Values estimated by a neural network for possibly hypothetical materials (not calculations).

ML-DFT-r2SCAN run on AmBi2O4I [P4/mmm] finished: centroid of the phonon DOS = 228 cm⁻¹
ML-DFT-r2SCAN run on AlIn4Zn3Sr2 [P-6m2] finished: average interband contribution to Im(ε) in the 800–2500 nm range = 23.6
ML-DFT-r2SCAN run on IrNb2Hf [P-4m2] finished: spin-orbit-corrected formation energy per atom = -0.50 eV per atom
ML-r²SCAN+rVV10 run on Be2SnTe4 [Cmmm] finished: gravimetric heat capacity at constant volume (298 K) = 0.242 J g⁻¹ K⁻¹
ML-r²SCAN+U run on CoCr2Lu2NaO9 [P-1] finished: splitting between the lowest CB and the next like-spin CB = 0.12 eV
ML-HSE06+D3 run on SnAg2Se2S [Cmc21] finished: estimated E_g^dir = 0.92 eV
ML-r²SCAN+rVV10 run on Ga2S3 [Cmc21] finished: modulus of elasticity = 56 GPa
ML-DFT-r2SCAN run on K4IrO5 [P-1] finished: splitting between the lowest CB and the next like-spin CB = 0.02 eV
ML-DFT-r2SCAN run on Sn2AuBa2 [C2/m] finished: interband ε_2 at 0.75 eV = 14.1
ML-DFT-r2SCAN run on Cu2CdO4 [I41/a], neutral Cu vacancy, Cu-rich finished: unrelaxed formation energy E_f = 5.7 eV
ML-DFT-r2SCAN run on Al3Zn5Ca2 [Ibam] finished: average interband contribution to Im(ε) in the 800–2500 nm range = 26.3
ML-r²SCAN+rVV10 with HSE06 band edges run on P42/nmc Nb4O5(101) on Fd-3m Ge(100), fit 3 (remark: this method failed a lab check) finished: p-type barrier height = 0.04 eV